Estimated by a model fitted to DFT

## alpha-Al2O3 [R-3c], nearest-neighbor pair of substitutional C on the Al sublattice and Be in place of one Al atom
estimated HSE06 results
charge-conserving binding energy for Be_Al(+1) + C_Al(+2) → Be_Al–C_Al(+3): 0.58 eV

## hexagonal GaN, Ca_Ga-Ge_Ga pair
ML-estimated HSE06 results
binding energy when E_F lies at mid-gap: 0.56 eV

## β-Si3N4 [P63/m], Ti on Si's site next to interstitial vanadium (V, which isn't a vacancy)
surrogate HSE06 results
pairing energy for Ti<sub>Si</sub><sup>-</sup> + vanadium<sub>i</sub><sup>-</sup> → (Ti<sub>Si</sub>–vanadium<sub>i</sub>)<sup>2-</sup> (energy released on pairing): 0.83 eV

## wurtzite ZnO, Cu on Zn's site next to interstitial Co
ML-HSE06 results
remark: shallow levels aren't counted
ε(+2/+1) above the valence band maximum: 1.19 eV

## SiGe, ordered as zinc blende (the real alloy is random), Sb on Si's site next to interstitial Cr
surrogate HSE06 results
remark: shallow levels aren't counted
ε(+1/0) referenced to the valence band edge: 1.02 eV

## diamond-cubic Ge, B on Ge's site next to interstitial Mn
ML-predicted HSE06 results
fixed-charge binding energy for B_Ge(-1) + Mn_i(+1) → B_Ge–Mn_i(0): 0.49 eV

## TiO2 [P42/mnm], Ru interstitial carrying total charge +3, rutile
ML-predicted r2SCAN results
migration barrier: 2.11 eV

## bulk 2H-MoS2, O on S's site next to interstitial Be
ML-HSE06 results
remark: shallow levels aren't counted
(+2/+1) level measured from the valence band maximum: 0.85 eV